Estimates for ideal, clean interfaces

| formula | theory | remark | result |
|---|---|---|---|
| Pm-3m TiRe(100) on top of Fd-3m Gd$_{2}$Ti$_{2}$O$_{7}$(100) | ML-predicted r2SCAN+rVV10 | this method failed a lab check: work of separation | separation work 2.01 J/m2 |
| Fm-3m Rh(111) on top of F-43m GaAs(110) | ML-predicted r2SCAN+rVV10 | this method failed a lab check: work of separation | separation work 2.62 J/m2 |
| Cd(0001) on W2B(101) (CuAl2 structure) | ML-predicted r2SCAN+rVV10 | this method has passed no lab check, and failed one on pairs that react | ideal work of separation (W$_{sep}$) 2.45 J/m2 |
| Cmcm Pd$_{3}$Te$_{2}$(110) on top of P-3m1 Ti$_{2}$O(0001) | ML-predicted r2SCAN+rVV10 | - | separation work 4.13 J/m2 |
| Pnnm Pd$_{2}$B(101) on top of I4$_{1}$/amd Mo$_{2}$N(101) | ML-predicted r2SCAN+rVV10 | - | separation work 4.19 J/m2 |
| P4$_{2}$/mnm RuO$_{2}$(110) on top of Pm-3m PaIr$_{3}$(110) | ML-predicted r2SCAN+rVV10 | - | separation work 3.19 J/m2 |
| Fm-3m Cu(110) on top of P4$_{2}$/mnm FeGa$_{3}$(101) | ML-predicted r2SCAN+rVV10 | this method failed a lab check: work of separation | separation work 3.17 J/m2 |
| Fm-3m Ag(111) on top of P4/mmm TiAl(101) | ML-predicted r2SCAN+rVV10 | - | separation work 2.79 J/m2 |